Machine-learning estimates, not calculations

| compound | case | theory | pair binding energy (Si_Ga(+1) + Cr_i(+3) → Si_Ga–Cr_i(+4)) [eV] |
|---|---|---|---|
| β-Ga2O3 | complex of a Si_Ga substitution and a Cr_i interstitial | estimated HSE06 | -1.03 |